Neural-network predictions for materials that may not exist (not simulated directly)

When hexagonal Ti₃GeSb₂ (space group No. 194) is calculated with ML-r2SCAN, the r2SCAN plasma frequency is 2.42 eV.
We ran ML-r2SCAN on Cr10Ga6Ir6C5 (space group R-3m) and found that its Drude plasma frequency is 1.81 eV.
When Ti5In2Sn (space group I4/mmm) is calculated with ML-r2SCAN, the Drude plasma frequency is 2.61 eV.
When Y5Ag2Sn5 (space group C2/m) is calculated with ML-r2SCAN, the Drude plasma frequency is 2.53 eV.